Machine-learning estimates, not calculations

[estimated HSE06] alpha-quartz GeO2 (P3121), N at a site normally held by O and Te substituting for O side by side: binding energy (positive if they attract) (N_O(+1) + Te_O(+1) → N_O–Te_O(+2)) = 1.94 eV
[ML-r2SCAN] fluorite CaF2, Ni_Ca bound to a nearest-neighbour Ca vacancy [-2]: kinetic barrier to long-range diffusion = 1.89 eV
[ML-predicted HSE06] rutile SnO2 (P42/mnm), Nb-on-Sn substitution directly beside Li at an interstitial site: binding energy (positive if they attract) (Fermi level at the valence band's top) = -0.27 eV
[estimated HSE06] HfZrO4 (Pc), nearest-neighbor pair of a Be_Zr substitution and Al substituting for Zr, an ordered alloy: fixed-charge binding energy for Al_Zr(-1) + Be_Zr(-2) → Al_Zr–Be_Zr(-3) = 0.09 eV
[surrogate HSE06] monoclinic Ga2O3, Fe substituting for Ga paired with Si substituting for Ga: complex binding energy, Fe_Ga(-1) + Si_Ga(+1) → Fe_Ga–Si_Ga(0) = 0.47 eV
[estimated HSE06] wurtzite GaN, Cl interstitial next to a N_i interstitial: binding energy when E_F lies at mid-gap = 0.82 eV
[ML-predicted HSE06] wurtzite ZnO (P63mc), Fe on the Zn sublattice and Nb on the Zn sublattice on neighbouring sites (remark: shallow levels aren't counted): thermodynamic +2/+1 level above the valence band = 2.06 eV
[estimated HSE06] SiGe, ordered as zinc blende (the real alloy is random), substitutional Ga on the Ge site adjacent to Sr occupying one Ge site: binding energy (positive if they attract) (Ga_Ge(-1) + Sr_Ge(+2) → Ga_Ge–Sr_Ge(+1)) = 0.74 eV